Rough figures, taken from calculations and perturbed at random.

With the approximate DFT (r2SCAN) functional, the three-dimensional migration energy for titanium interstitial migration in bixbyite scandium oxide (net charge +4) (remark: r2SCAN's barrier changed by -0.44 eV from the smaller supercell to the larger, so it may not be converged in the cell's size; In r2SCAN a form with the displaced host atom further from the guest, or the host further rearranged, lies up to 0.1 eV below the lowest compact form) works out to about 1.66 eV.
We consider tantalum interstitial migration in zircon-type ZrSiO4 (doubly positive, unpaired electrons: 1), for which the approximate DFT (r2SCAN) migration energy along [0 0 1] is 0.65 eV.
If you need the migration energy along [0 0 1] for nickel interstitial migration in zircon-type hafnium silicate (net charge 0), approximate hybrid DFT (HSE06) gives about 0.75 eV.
The short answer is that the approximate hybrid DFT (HSE06) three-dimensional migration energy for N migration by the interstitial mechanism in MgO (Fm-3m, rock-salt, charge -1) is about 1.20 eV.
The approximate hybrid DFT (HSE06) prediction for the three-dimensional migration energy of sodium interstitial migration in Si (silicon) (singly positive) is about 0.8 eV.
With approximate DFT (r2SCAN), the three-dimensional migration energy for vanadium interstitial migration in tetragonal strontium titanate (net charge +5) is 2.38 eV.
In the approximate hybrid DFT (HSE06) description of chromium interstitial migration in ordered zinc-blende GaInAs2 (singly positive, unpaired electrons: 5), the energy barrier for migration within the (0 0 1) plane is 0.79 eV.
